Surrogate-model predictions

crystal	functional	work of separation per unit area [J/m^2]
ScNiBi (100) (F-43m)/DyNiSb (100) (F-43m)	ML-estimated r2SCAN+rVV10	2.85